# Estimates from a network trained on simulations for possibly hypothetical materials

With ML-HSE06 + spin-orbit coupling, we obtain for the AlSb/InAs1−xPx (x = 0.6875) interface, pseudomorphic on In0.375Al0.625As(001) (remark: this method failed a lab check) a VBO (AlSb relative to InAs0.3125P0.6875) of 0.72 eV.
With ML-HSE06 + spin-orbit coupling, we obtain for the InAs1−xPx (x = 0.375)/AlAs1−xSbx (x = 0.875) interface, pseudomorphic on InP(110) (remark: this method failed a lab check) a VBO (InAs0.625P0.375 relative to AlAs0.125Sb0.875) of -0.42 eV.
Calculations on the AlAs1−xSbx (x = 0.125)/GaAs1−xPx (x = 0.0625) interface, pseudomorphic on GaAs(001) with ML-HSE06 + spin-orbit coupling (remark: this method failed a lab check) yield a VBO (AlAs0.875Sb0.125 relative to GaAs0.9375P0.0625) of -0.27 eV.
With ML-HSE06 + spin-orbit coupling, we obtain for the InxAl1−xAs (x = 0.3125)/HgxCd1−xS (x = 0.625) interface, pseudomorphic on MgS0.1875Se0.8125(110) (remark: this method failed a lab check) a VBO (In0.3125Al0.6875As relative to Hg0.625Cd0.375S) of 0.55 eV.
With ML-HSE06 + spin-orbit coupling, we obtain for GaAs0.625P0.375/AlAs0.25P0.75 on AlAs0.5625P0.4375(001) (remark: this method failed a lab check) a VBO (GaAs0.625P0.375 relative to AlAs0.25P0.75) of 0.75 eV.
Calculations on the Hg0.1875Cd0.25Mg0.5625Te/CdTe interface, pseudomorphic on CdTe(110) with ML-HSE06 + spin-orbit coupling (remark: this method failed a lab check) yield a VBO (Hg0.1875Cd0.25Mg0.5625Te relative to CdTe) of -0.25 eV.
With ML-HSE06 + spin-orbit coupling, we obtain for the CdS1−xTex (x = 0.4375)/InxAl1−xAs (x = 0.875) interface, pseudomorphic on GaSb(001) (remark: this method failed a lab check) a VBO (CdS0.5625Te0.4375 relative to In0.875Al0.125As) of -0.43 eV.
With ML-HSE06 + spin-orbit coupling, we obtain for the GaAs1−xPx (x = 0.5625)/GaxAl1−xP (x = 0.25) interface, pseudomorphic on GaAs(001) (remark: this method failed a lab check) a VBO (GaAs0.4375P0.5625 relative to Ga0.25Al0.75P) of 0.59 eV.
Calculations on the In0.375Ga0.625As0.75P0.25/GaAs1−xPx (x = 0.4375) interface, pseudomorphic on GaAs(110) with ML-HSE06 + spin-orbit coupling (remark: this method failed a lab check) yield a VBO (In0.375Ga0.625As0.75P0.25 relative to GaAs0.5625P0.4375) of 0.19 eV.
Calculations on In0.625Ga0.375As0.9375P0.0625/AlP0.4375Sb0.5625 on Si(001) with ML-HSE06 + spin-orbit coupling (remark: this method failed a lab check) yield a VBO (In0.625Ga0.375As0.9375P0.0625 relative to AlP0.4375Sb0.5625) of 0.03 eV.
With ML-HSE06 + spin-orbit coupling, we obtain for In0.3125Ga0.6875Sb/In0.0625Al0.9375As0.0625P0.1875Sb0.75 on AlSb(001) (remark: this method failed a lab check) a VBO (In0.3125Ga0.6875Sb relative to In0.0625Al0.9375As0.0625P0.1875Sb0.75) of 0.52 eV.
With ML-HSE06 + spin-orbit coupling, we obtain for the InxGa1−xAs (x = 0.5625)/AlSb interface, pseudomorphic on In0.9375Ga0.0625P(001) (remark: this method failed a lab check) a VBO (In0.5625Ga0.4375As relative to AlSb) of -0.46 eV.
Calculations on the In0.375Ga0.625As0.0625Sb0.9375/AlSb interface, pseudomorphic on Al0.9375Ga0.0625Sb(001) with ML-HSE06 + spin-orbit coupling (remark: this method failed a lab check) yield a VBO (In0.375Ga0.625As0.0625Sb0.9375 relative to AlSb) of 0.51 eV.
Calculations on the InP/AlAs1−xSbx (x = 0.5) interface, pseudomorphic on In0.375Ga0.625As(001) with ML-HSE06 + spin-orbit coupling (remark: this method failed a lab check) yield a VBO (InP relative to AlAs0.5Sb0.5) of -0.47 eV.
With ML-HSE06 + spin-orbit coupling, we obtain for the In0.625Ga0.375P0.625Sb0.375/GaSb interface, pseudomorphic on InP(001) (remark: this method failed a lab check) a VBO (In0.625Ga0.375P0.625Sb0.375 relative to GaSb) of -0.56 eV.
With ML-HSE06 + spin-orbit coupling, we obtain for the InP/AlxGa1−xSb (x = 0.1875) interface, pseudomorphic on InP(110) (remark: this method failed a lab check) a VBO (InP relative to Al0.1875Ga0.8125Sb) of -1.24 eV.
Calculations on the InAs1−xPx (x = 0.375)/GaP1−xSbx (x = 0.3125) interface, pseudomorphic on GaAs(001) with ML-HSE06 + spin-orbit coupling (remark: this method failed a lab check) yield a VBO (InAs0.625P0.375 relative to GaP0.6875Sb0.3125) of -0.02 eV.
With ML-HSE06 + spin-orbit coupling, we obtain for the AlAs1−xPx (x = 0.9375)/Ge1−xSnx (x = 0.0625) interface, pseudomorphic on GaAs(001) (remark: this method failed a lab check) a VBO (AlAs0.0625P0.9375 relative to Ge0.9375Sn0.0625) of -1.64 eV.
With ML-HSE06 + spin-orbit coupling, we obtain for the Zn0.9375Cd0.0625S0.625Te0.375/Al0.0625Ga0.9375As0.875P0.125 interface, pseudomorphic on GaAs(001) (remark: this method failed a lab check) a VBO (Zn0.9375Cd0.0625S0.625Te0.375 relative to Al0.0625Ga0.9375As0.875P0.125) of -0.38 eV.
With ML-HSE06 + spin-orbit coupling, we obtain for MgS0.1875Se0.8125/CdS0.875Te0.125 on InP(001) (remark: this method failed a lab check) a VBO (MgS0.1875Se0.8125 relative to CdS0.875Te0.125) of -0.75 eV.
Calculations on Si0.1875Ge0.75Sn0.0625/ZnSe on ZnS0.8125Te0.1875(001) with ML-HSE06 + spin-orbit coupling (remark: this method failed a lab check) yield a VBO (Si0.1875Ge0.75Sn0.0625 relative to ZnSe) of 1.56 eV.
With ML-HSE06 + spin-orbit coupling, we obtain for the GaAs1−xSbx (x = 0.5)/In0.5Ga0.5As0.625P0.375 interface, pseudomorphic on GaAs(001) (remark: this method failed a lab check) a VBO (GaAs0.5Sb0.5 relative to In0.5Ga0.5As0.625P0.375) of 0.66 eV.
Calculations on Al0.6875Ga0.3125Sb/In0.5Al0.5As0.8125Sb0.1875 on In0.875Al0.125As(001) with ML-HSE06 + spin-orbit coupling (remark: this method failed a lab check) yield a VBO (Al0.6875Ga0.3125Sb relative to In0.5Al0.5As0.8125Sb0.1875) of 0.46 eV.
With ML-HSE06 + spin-orbit coupling, we obtain for the InAs1−xPx (x = 0.1875)/In0.125Al0.125Ga0.75Sb interface, pseudomorphic on In0.5625Ga0.4375Sb(110) (remark: this method failed a lab check) a VBO (InAs0.8125P0.1875 relative to In0.125Al0.125Ga0.75Sb) of -0.47 eV.